formula; space group; system; method; remark; result
Mg₁₅Cd₈SnSe₁₆S₈; P1; -; ML-GW (G0W0@r²SCAN); -; estimated VBM–CBM gap 2.47 eV
(100) Ca₃Al₂N₄ surface; Pnna; -; ML-r²SCAN+rVV10; -; surface energy per unit area 1.45 J/m2
TaNbSe₄ (2L); -; -; ML-r²SCAN+rVV10; this method failed a lab check; reversible work of separation per unit interface area 0.367 J/m2
(110) Zn₂CrIr₃ surface; Cmc2₁; -; ML-r²SCAN; -; electron work function 4.66 eV
amorphous In42Zn32Sn15Si11 oxide; -; -; ML-r²SCAN; a learned potential made the glass; static dielectric constant 13.9
SiTeO₅; P2₁/c; -; ML-HSE; -; estimated VBM–CBM gap 3.98 eV
PbZrGeO₅; C2/c; Se-on-O substitution (Se_O); ML-r²SCAN with HSE06 band edges; further charges may be stable; ε(0/+) − E_v 1.28 eV
Cs₂KUBr₆; Fm3̄m; temperature: 300 K; ML-r²SCAN+U+rVV10; -; κ_L (isotopically pure) 0.35 W/(m·K)
ScNbFe3Co; Pmc21; Nb and Co on each other's sites, charge: 0; ML-r²SCAN; -; swap energy ΔE_swap for two nearby atoms 0.80 eV
Zr3Al6Fe4SO21; P1; -; ML-HSE; -; estimated VBM–CBM gap 2.43 eV
Sc₃InO₆; R3; Zr-on-Sc substitution (Zr_Sc); ML-HSE; further charges may be stable; ε(−/0) − E_v 5.15 eV
Li₂BaSnS₄; I4̄2m; -; ML-r²SCAN; -; effective mass (holes) 1.10 m₀
monolayer HfSe2 on WSi2(110); -; -; ML-r²SCAN+rVV10; -; unrelaxed separation energy per unit area 0.77 J/m2
La2MgIrZn2; P-6m2; -; ML-r²SCAN; -; free-carrier plasma frequency 3.50 eV
C₆₇H₃₃ glass (mass density 2.986 g cm⁻³); -; -; ML-r²SCAN+rVV10; a learned potential made the glass; ΔE_f 0.38 eV atom⁻¹
Ca₂₃InPaW₇O₄₈; P1; -; ML-r²SCAN; without LO-TO splitting; ω_max(Γ) 839 cm⁻¹
orthorhombic LaCrO₃; -; -; ML-r²SCAN+U; -; effective mass (holes) 4.3 m₀
(112̄0) Th₄In₂Co₃Si₆ surface; P6̄m2; -; ML-r²SCAN; -; surface energy per unit area 1.35 J/m2
Mg2La on ZnO(0001); -; -; ML-r²SCAN with HSE06 band edges; this method failed a lab check; φ_Bn -0.18 eV
TcMn8Zn7Si16P32; C2; -; ML-r²SCAN; -; bulk modulus 96 GPa
tantalum(V) nitride (001)/Ge₂As₂Te₅(0001) heterojunction; -; -; ML-r²SCAN+rVV10 with HSE06 band edges; -; E_v(Ta₃N₅) - E_v(Ge₂As₂Te₅) -0.37 eV
58.7In₂O₃·27SnO₂·14.3ZnO glass; -; -; ML-r²SCAN+rVV10; a learned potential made the glass; tensile modulus 111 GPa
86CaO·14TiO₂ glass; -; -; ML-r²SCAN with HSE06's shift; "a learned potential made the glass; this method failed a lab check"; estimated Tauc-plot optical bandgap 4.51 eV
ZnGa₄As₄S; Cm; -; ML-HSE; -; optical permittivity ε_opt 9.4
(130) LiHf₂Se₄ surface; Imm2; -; an ML model of the study of adsorption in HSE06+D4 (starting from r²SCAN+rVV10's structures); -; ΔE_H* (HSE06+D4) 0.27 eV
H₁₂C₁₁SO₅; P1̄; -; ML-r²SCANh; -; ε_s 3.91
monolayer GaSe on ZrC(100); -; -; ML-r²SCAN+rVV10; -; unrelaxed separation energy per unit area 0.48 J/m2
crystalline TcZrN2 on amorphous Al2O3 with 2 O/nm² between them; -; -; ML-r²SCAN; a learned potential made the glass; unrelaxed interfacial separation energy per unit area 3.33 J/m2
GeIBr; P3m1; -; ML-r²SCAN+rVV10; -; enthalpy of formation -0.43 eV atom⁻¹
(112̄0) Sc₅In₃CuPd₇ surface; P3m1; -; ML-r²SCAN; -; electron work function 3.99 eV
AgTe₂Se₃; I4/mmm; -; ML-r²SCAN+rVV10; -; enthalpy of formation 0.04 eV atom⁻¹
(100) TbFeSi surface; Pnma; -; ML-r²SCAN; -; surface energy per unit area 1.66 J/m2